Estimates for ideal, clean interfaces

Within ML-estimated r2SCAN+rVV10, Pnma IrGe(101)/P6_3/mmc Ru(0001) is found to have an ideal work of separation of 3.99 J/m².